Within ML-HSE06, a (10$\bar{1}$1) slab of Mg$_{3}$N$_{2}$ (space group R$\bar{3}$c, #167) (from the bulk band edges) is found to have an ionization energy of 4.83 eV.
Within ML-HSE06, the (0001) surface of CsCaSiTe3 (space group P-31m) (from the bulk band edges) is found to have an ionization energy of 3.07 eV.
A (010) slab of Sn$_{2}$OH$_{2}$ (space group C2/m, #12) (from the bulk band edges) was studied in ML-r2SCAN+rVV10, where its ionization energy equals 4.61 eV.
A (001) slab of ZnLa$_{4}$NiO$_{8}$ (space group Cmmm, #65) (from the bulk band edges) was studied in ML-HSE06, where its ionization energy equals 5.36 eV.
Within ML-r2SCAN+U, the (331) surface of Na4FeCl6F (space group F-43m) (from the bulk band edges) is found to have an ionization energy of 7.18 eV.
The (001) surface of YB3O6 (space group P21/m) (from the bulk band edges) was studied in ML-r2SCAN, where its ionization energy equals 7.17 eV.
Within ML-r2SCAN+U, a (01$\bar{1}$2) slab of Ba$_{3}$Mn$_{2}$PtO$_{9}$ (space group R$\bar{3}$m, #166) (from the bulk band edges) is found to have an ionization energy of 4.58 eV.
The (100) surface of LiMgBO3 (space group P1) (from the bulk band edges) was studied in ML-HSE06, where its ionization energy equals 7.24 eV.
A (001) slab of C$_{4}$H$_{4}$FCsN$_{2}$O$_{3}$ (space group P2$_{1}$/c, #14) (from the bulk band edges) was studied in ML-HSE06, where its ionization energy equals 6.90 eV.
A (001) slab of Mg$_{2}$TaN$_{3}$ (space group C2/m, #12) (from the bulk band edges) was studied in ML-HSE06, where its ionization energy equals 4.20 eV.
Within ML-HSE06, a (301) slab of Tm$_{2}$BeO$_{4}$ (space group Pnma, #62) (from the bulk band edges) (remark: 4f levels left out) is found to have an ionization energy of 7.19 eV.
Within ML-HSE06, a (11$\bar{6}$) slab of Sc$_{2}$Te$_{2}$Se (space group C2/m, #12) (from the bulk band edges) is found to have an ionization energy of 5.25 eV.
Within ML-HSE06, a (001) slab of BaMgAsF (space group P4/nmm, #129) (from the bulk band edges) is found to have an ionization energy of 3.24 eV.
A (010) slab of BaCaSi$_{2}$O$_{6}$ (space group Cmcm, #63) (from the bulk band edges) was studied in ML-r2SCAN, where its ionization energy equals 4.88 eV.
Within ML-HSE06, a (101) slab of Li$_{3}$GaP$_{2}$ (space group Ibam, #72) (from the bulk band edges) is found to have an ionization energy of 4.23 eV.
The (011) surface of K4CuSi2O7 (space group P-1) (from the bulk band edges) was studied in ML-r2SCAN, where its ionization energy equals 3.54 eV.
Within ML-HSE06, the (001) surface of In4SiSb2Te (space group I-42m) (from the bulk band edges) is found to have an ionization energy of 4.70 eV.
A (010) slab of cryolite-type Na$_{3}$ScCl$_{6}$ (from the bulk band edges) was studied in ML-HSE06, where its ionization energy equals 8.67 eV.
Within ML-HSE06, a (100) slab of HgCaSe$_{2}$ (space group Pmn2$_{1}$, #31) (from the bulk band edges) is found to have an ionization energy of 5.80 eV.
Within ML-r2SCAN+rVV10, a (110) slab of Rb$_{2}$Na$_{4}$Pt$_{3}$I$_{6}$Br$_{12}$ (space group Fm$\bar{3}$m, #225) (from the bulk band edges) is found to have an ionization energy of 6.27 eV.
Within ML-r2SCAN, a (201) slab of La$_{3}$N$_{2}$F$_{3}$ (space group C2/m, #12) (from the bulk band edges) is found to have an ionization energy of 3.76 eV.
Within ML-HSE06, a (1$\bar{1}$0) slab of K$_{3}$LiLa$_{3}$LuO$_{8}$ (space group P1, #1) (from the bulk band edges) is found to have an ionization energy of 4.35 eV.
A (301) slab of CuH$_{2}$S$_{4}$O$_{14}$ (space group P2$_{1}$/c, #14) (from the bulk band edges) was studied in ML-r2SCAN+rVV10, where its ionization energy equals 8.45 eV.
Within ML-r2SCAN, a (101) slab of NaOsO$_{4}$ (space group I4$_{1}$/a, #88) (from the bulk band edges) is found to have an ionization energy of 5.28 eV.